Rough figures, taken from calculations and perturbed at random.

According to approximate hybrid DFT (HSE06), the (1-/2-) defect level above the top of the valence band for the $\mathrm{Mg_{Al}}$-$\mathrm{N_{O}}$ associate in corundum (Al$_{2}$O$_{3}$) (remark: Mg_Al–N_O(-2) is lower with its parts further apart) equals 4.09 eV.
If you need the (5+/3+) defect level above the top of the valence band for the $\mathrm{Ag_{Zn}}$-$\mathrm{S_{O}}$ associate in wurtzite ZnO (remark: Ag_Zn–S_O(+5) can rearrange into a lower defect; Ag_Zn–S_O(+5) has rearranged away from the named sites; the host may rearrange around Ag_Zn–S_O(+5); Ag_Zn–S_O(+5) may not be converged), approximate PBE0 gives 0.79 eV.
In the case of Hf on Zr's site next to N on O's site in monoclinic ZrO2 (P21/c), the (2+/1-) defect level above the top of the valence band from approximate PBE0 is about 2.42 eV.
Method: approximate DFT (r2SCAN); property: (5+/4+) defect level above the top of the valence band; structure: the $\mathrm{N_{O}}$-$\mathrm{Si_{Y}}$ associate in cubic Y$_{2}$O$_{3}$ (remark: N_O–Si_Y(+5) has rearranged away from the named sites; N_O–Si_Y(+5) may not be converged); value: about -0.1 eV.
The (2-/3-) defect level above the top of the valence band obtained with approximate DFT (r2SCAN) for the $\mathrm{Ti_{Hf}}$-$\mathrm{Y_{Hf}}$ associate in HfO$_{2}$ (Pca2$_{1}$) is 4.58 eV.
For the $\mathrm{Ga_{Ti}}$-$\mathrm{Nb_{Ti}}$ associate in rutile TiO$_{2}$ (remark: sensitive to the host's soft mode), approximate hybrid DFT (HSE06) gives the (0/1-) defect level above the top of the valence band as 3.0 eV.
[approximate hybrid DFT (HSE06)] The (0/1-) defect level above the top of the valence band for the $\mathrm{Si_{Al}}$-$\mathrm{H_{i}}$ associate in α-Al$_{2}$O$_{3}$ (R$\bar{3}$c) is 6.7 eV.
